{"formula": "monoclinic CsNb30C17O6", "sg": "C2/m, #12", "xc": "ML-r2SCAN", "K0 [GPa]": 118}
{"formula": "ZrC/4H-SiC(000-1) interface", "xc": "ML-r2SCAN", "energy per unit interface area [J/m2]": 1.95}
{"formula": "InxGa1−xAs (x = 0.375)/CdxMg1−xSe (x = 0.625) heterojunction, coherently strained to (001)-oriented ZnTe", "xc": "ML-HSE06 + SOC", "remark": "this method failed a lab check", "valence-band edge of In0.375Ga0.625As above that of Cd0.625Mg0.375Se [eV]": 1.25}
{"formula": "orthorhombic YFeO3", "sg": "Pnma, #62", "case": "vacancy-mediated yttrium self-diffusion, ion charge: 3, path: the easiest", "xc": "ML-HSE06 on a learned potential's paths", "diffusion energy barrier [eV]": 3.16}
{"formula": "MnZrVSe2S2", "sg": "Cm", "xc": "ML-HSE06", "predicted electronic band gap [eV]": 1.11}
{"formula": "AgAu on amorphous SiO2", "xc": "ML-r2SCAN", "remark": "a learned potential made the glass; this method failed a lab check", "effective work function (EWF) [eV]": 4.21}
{"formula": "monoclinic CH3NpH3AsO2·H2O", "sg": "P21, #4", "xc": "ML-HSE06", "high-frequency dielectric constant": 3.16}
{"formula": "rhombohedral Pb3Ta4O13 (0001)", "sg": "R3m, #160", "xc": "ML-PBEsol", "valence band maximum below the vacuum level [eV]": 5.53}
{"formula": "hexagonal Eu(IO4)3 (12-30)", "sg": "P63/m, #176", "case": "from the bulk band edges", "xc": "ML-HSE06", "valence band maximum below the vacuum level [eV]": 9.90}
{"formula": "Ti4Sb3", "sg": "I-43d", "xc": "ML-r2SCAN", "K0 [GPa]": 105}
{"formula": "amorphous Ta75Si25 alloy", "xc": "ML-r2SCAN", "remark": "a learned potential made the glass", "material density [g/cm3]": 13.98}
{"formula": "TmFeO3", "sg": "P63cm", "case": "Fe migration by the vacancy mechanism, charge: 2, path: the easiest", "xc": "ML-r2SCAN on a learned potential's paths", "diffusion energy barrier [eV]": 1.58}
{"formula": "KMg2PTe", "sg": "C2/m", "case": "(001) surface", "xc": "ML-r2SCAN", "valence band maximum below the vacuum level [eV]": 3.02}
{"formula": "amorphous Al83Ca17 alloy (2.271 g/cc)", "xc": "ML-r2SCAN+rVV10", "remark": "a learned potential made the glass", "Young modulus [GPa]": 74}
{"formula": "Ga3Mg on amorphous ZrO2 with 4.5 O/nm² between them", "xc": "ML-r2SCAN", "remark": "a learned potential made the glass", "W_sep (unrelaxed) [J/m2]": 3.23}
{"formula": "amorphous Ga37Si12Se35Te16", "xc": "ML-r2SCAN+D3", "remark": "a learned potential made the glass", "predicted band gap (tail states excluded) [eV]": 1.74}